Summary
Ag5ReO6
ML-estimated total thermal conductivity: 0.462 W/(m K)